Approximate values from a learned model for possibly hypothetical materials (not simulated directly):

ZrIr4PdPt4Rh2 [Fddd] / ML-r²SCAN / plasma frequency 4.3 eV
BaRu2Ge4 [Immm] / ML-r²SCAN / plasma frequency 3.2 eV